Predictions of a model fitted to DFT (not first-principles results).

| formula | space group | case | method | remark | (0/-1) thermodynamic transition level above the valence band edge [eV] |
|---|---|---|---|---|---|
| tetragonal Be₂SnGeAs₄ | I4̄ | substitutional Sb on the Be site | ML-r²SCAN with HSE06 band edges | further charges may be stable | 1.38 |
| wurtzite-stannite Cu₂MgSiSe₄ | - | substitutional Al on the Si site | ML-HSE06 | further charges may be stable | 0.07 |
| orthorhombic SrZr₂O₅ | Cmme | O monovacancy | ML-r²SCAN with HSE06 band edges | further charges may be stable | 5.01 |
| monoclinic Ca₃HfZr₂N₆ | C2/m | substitutional Li on the Ca site | ML-r²SCAN with HSE06 band edges | further charges may be stable | 0.00 |
| tetragonal MgP₂ | P4₃2₁2 | substitutional O on the P site | ML-DD-RSH-CAM | further charges may be stable | 1.49 |
| cubic Ga₄SbAs₃ | P4̄3m | substitutional C on the Sb site | ML-HSE06 | further charges may be stable | 0.04 |
| monoclinic Cu₂CdSnLi₂Se₂ | C2 | substitutional Co on the Cd site | ML-r²SCAN+rVV10 with HSE06 band edges | further charges may be stable | 0.74 |
| C14H8Cu2Cl6O | C2/c | O vacancy | ML-DD-RSH-CAM | further charges may be stable | 3.59 |
| monoclinic BiSi₂Se₆ | P2₁/c | substitutional Zn on the Si site | ML-r²SCAN+rVV10 with HSE06 band edges | further charges may be stable | 0.58 |
| Au2(SeO3)2(SeO4) | Cmc21 | Sr on Au's site | ML-HSE06 | further charges may be stable | 1.11 |
| tetragonal In₃AlSb₄ | I4̄2m | substitutional Mg on the In site | ML-r²SCAN+rVV10 with HSE06 band edges | further charges may be stable | 0.02 |
| rock salt MgO | - | substitutional Li on the Mg site | ML-DD-RSH-CAM | further charges may be stable | 1.84 |
| monoclinic Ca₇NpSi₄O₁₇F | Pc | O on the F site | ML-r²SCAN with HSE06 band edges | further charges may be stable | 1.32 |
| GaAlN2 | P3m1 | Cr on Ga's site | ML-HSE06 | further charges may be stable | 3.54 |
| hexagonal SrAs | P6̄2m | substitutional Co on the As site | ML-r²SCAN+rVV10 with HSE06 band edges | further charges may be stable | 0.68 |
| half-Heusler HoPdBi | - | substitutional Cr on the Bi site | ML-HSE06 | further charges may be stable; 4f levels left out | 0.02 |